Calculated results with some random noise added

With approximate HSE06, we obtain for the O–W complex (O_i–W_Hf) in HfO4Zr (Pc) (ordered arrangement of the alloy atoms) an E(0/−1) - E_VBM of 3.31 eV.

Calculations on Ti on Hf's site next to interstitial H in monoclinic HfO2 (P21/c) with approximate HSE06 yield an E(−2/−3) - E_VBM of 5.26 eV.